# Predictions of a model fitted to DFT for known or invented materials (not simulated directly)

* F23LuRb6Te4Tl2 (space group P-1, no. 2): ML-r2SCAN+rVV10 shear modulus 8.0 GPa
* Zr3Mn21Re4O28 (space group F-43m): ML-r2SCAN+U shear modulus 51 GPa
* C29Mo5Ti25 (space group P4/m, no. 83): ML-r2SCAN shear modulus 203 GPa
* AlCa2F9Sr (space group P-1, no. 2): ML-r2SCAN+rVV10 shear modulus 35.5 GPa